Machine-learning estimates, not calculations

anatase (TiO2), Ti-site Fe neighboring Ti-site Re (Fe_Ti–Re_Ti) | ML-predicted HSE06 | pairing energy (energy cost of separating the pair) for E_F at midgap 0.4 eV
cassiterite (SnO2), Sn-site In neighboring Sn-site Zr (In_Sn–Zr_Sn) | ML-predicted HSE06 | pairing energy (energy cost of separating the pair) for (In_Sn–Zr_Sn)[+1] from In_Sn[+1] + Zr_Sn[0] 0.33 eV
B4 ZnO, Zn-site Lu neighboring the H interstitial (Lu_Zn–H_i) | ML-HSE06 | pairing energy (energy cost of separating the pair) for neutral pair from neutral constituents -0.27 eV
monoclinic HfO2 (#14), Hf-site Lu neighboring Hf-site P (Lu_Hf–P_Hf) | surrogate HSE06 | pairing energy (energy cost of separating the pair) for neutral pair from neutral constituents 4.27 eV
bixbyite In2O3 (#206), H interstitial neighboring the Mn interstitial (H_i–Mn_i) | ML-predicted HSE06 | pairing energy (energy cost of separating the pair) for (H_i–Mn_i)[+2] from H_i[+1] + Mn_i[+1] -0.04 eV
cubic CeO2, O-site C neighboring Ce-site Zr (C_O–Zr_Ce) | ML-estimated HSE06 | pairing energy (energy cost of separating the pair) for (C_O–Zr_Ce)[-1] from C_O[-1] + Zr_Ce[0] 0.52 eV
β-Ga2O3 (C2/m), Cd on Ga's site next to Fe on Ga's site | ML-predicted HSE06 | pairing energy (energy cost of separating the pair) for E_F at midgap 0.05 eV
cubic BAs (F-43m), Ni on B's site next to O on As's site | estimated HSE06 | pairing energy (energy cost of separating the pair) for (Ni_B–O_As)[-1] from Ni_B[-1] + O_As[0] 1.42 eV
monoclinic InGaZnO4 (#10), Ga antisite on the Zn site neighboring In-site P (Ga_Zn–P_In), an ordered alloy | ML-predicted HSE06 | pairing energy (energy cost of separating the pair) for (Ga_Zn–P_In)[+1] from Ga_Zn[+1] + P_In[0] 0.19 eV
θ-Al2O3 (C2/m), P on O's site next to interstitial H | estimated HSE06 | pairing energy (energy cost of separating the pair) for neutral pair from neutral constituents 4.27 eV
hexagonal La2O3 (#164), Cu interstitial neighboring the K interstitial (Cu_i–K_i) | ML-HSE06 | pairing energy (energy cost of separating the pair) for (Cu_i–K_i)[+3] from Cu_i[+2] + K_i[+1] -0.15 eV
hexagonal GeO2, Ge-site Hf neighboring Ge-site La (Hf_Ge–La_Ge) | ML-predicted HSE06 | pairing energy (energy cost of separating the pair) for (Hf_Ge–La_Ge)[+1] from Hf_Ge[0] + La_Ge[+1] 0.75 eV
HfZrO4 (Pc), K on Hf's site next to interstitial C, an ordered alloy | ML-estimated HSE06 | pairing energy (energy cost of separating the pair) for E_F at midgap 2.99 eV
low quartz (SiO2), Si-site P neighboring the Na interstitial (P_Si–Na_i) | ML-predicted HSE06 | pairing energy (energy cost of separating the pair) for (P_Si–Na_i)[+2] from P_Si[+1] + Na_i[+1] -1.29 eV
diamond cubic Si (#227), Co interstitial neighboring a native Si interstitial (Co_i–Si_i) | ML-estimated HSE06 | pairing energy (energy cost of separating the pair) for (Co_i–Si_i)[+1] from Co_i[+1] + Si_i[0] 1.04 eV
Ge-I, substitutional Al dopant neighboring a substitutional Mo dopant (Al_Ge–Mo_Ge) | ML-HSE06 | pairing energy (energy cost of separating the pair) for neutral pair from neutral constituents 0.97 eV
zinc-blende InP (F-43m), Al on In's site next to interstitial Co | estimated HSE06 | pairing energy (energy cost of separating the pair) for E_F at midgap 0.08 eV
cubic Y2O3 (Ia-3), Cd on Y's site next to a vacancy of Y | ML-predicted HSE06 | pairing energy (energy cost of separating the pair) for (Cd_Y–V_Y)[-3] from Cd_Y[-1] + V_Y[-2] 0.07 eV
antiferrodistortive SrTiO3, Ti-site Al neighboring Ti-site P (Al_Ti–P_Ti) | surrogate HSE06 | pairing energy (energy cost of separating the pair) for Fermi level at the host's own trapped hole's level 0.2 eV
CuAu-type In0.5Ga0.5As, Ga-site Cd neighboring a native Ga interstitial (Cd_Ga–Ga_i), an ordered alloy | estimated HSE06 | pairing energy (energy cost of separating the pair) for E_F at the VBM 1.24 eV
BN (F-43m), In on B's site next to interstitial H | surrogate HSE06 | pairing energy (energy cost of separating the pair) for (In_B–H_i)[+1] from In_B[0] + H_i[+1] 0.71 eV
cubic C (#227), native C interstitial neighboring the K interstitial (C_i–K_i) | ML-HSE06 | pairing energy (energy cost of separating the pair) for (C_i–K_i)[+1] from C_i[0] + K_i[+1] 1.39 eV
C-type Sc2O3, O-site N neighboring Sc-site Nb (N_O–Nb_Sc) | ML-estimated HSE06 | pairing energy (energy cost of separating the pair) for (N_O–Nb_Sc)[-2] from N_O[-1] + Nb_Sc[-1] 0.2 eV
α-SnO (P4/nmm), Ga on Sn's site next to Mn on Sn's site | estimated HSE06 | pairing energy (energy cost of separating the pair) for E_F at the CBM 0.02 eV
HfSiO4 (I41/amd), Be on Hf's site next to N on O's site | ML-HSE06 | pairing energy (energy cost of separating the pair) for (Be_Hf–N_O)[+3] from Be_Hf[-1] + N_O[+4] 5.18 eV
beta-Si3N4 (#176), Si-site Be neighboring Si-site Ti (Be_Si–Ti_Si) | estimated HSE06 | pairing energy (energy cost of separating the pair) for E_F at midgap 0.31 eV
molybdenite (MoS2) (#194), S-site Se neighboring the Co interstitial (Se_S–Co_i) | ML-estimated HSE06 | pairing energy (energy cost of separating the pair) for (Se_S–Co_i)[+1] from Se_S[0] + Co_i[+1] -0.06 eV
zinc-blende GaAs, native Ga interstitial neighboring the K interstitial (Ga_i–K_i) | ML-estimated HSE06 | pairing energy (energy cost of separating the pair) for (Ga_i–K_i)[+4] from Ga_i[+3] + K_i[+1] -0.8 eV
wurtzite GaN (P63mc), C on Ga's site next to interstitial Ga | ML-estimated HSE06 | pairing energy (energy cost of separating the pair) for E_F at midgap 2.47 eV
wurtzite AlN (P63mc), Ti on Al's site next to interstitial vanadium (V, which isn't a vacancy) | ML-predicted HSE06 | pairing energy (energy cost of separating the pair) for (Ti_Al–vanadium_i)[0] from Ti_Al[0] + vanadium_i[0] 1.28 eV
zinc-blende AlAs (F-43m), B on Al's site next to Ge on Al's site | surrogate HSE06 | pairing energy (energy cost of separating the pair) for (B_Al–Ge_Al)[+1] from B_Al[0] + Ge_Al[+1] 0.01 eV
2H-WS2, W-site In neighboring W-site Ti (In_W–Ti_W) | ML-HSE06 | pairing energy (energy cost of separating the pair) for (In_W–Ti_W)[-1] from In_W[-1] + Ti_W[0] 0.1 eV